Machine-learning estimates, not calculations

Compound & Method & Remark & Work of separation [J/m²] \\
\hline
TiO$_2$(110) (P4$_2$/mnm) with a TaN(10-11) (P-62m) overlayer & ML-estimated r²SCAN+rVV10 & this method failed a lab check: work of separation & 1.67 \\
trigonal CaMg$_2$N$_2$(0001) with a cubic PtAl(111) overlayer & ML-estimated r²SCAN+rVV10 & this method failed a lab check: work of separation & 2.06 \\